Rough figures, taken from calculations and perturbed at random

We ran approximate HSE06 on Si on Hf's site next to Y on Hf's site in monoclinic HfO2 (remark: the host may rearrange around Si_Hf–Y_Hf(+1)) and found that its transition level above valence band (+2/+1) is -0.4 eV.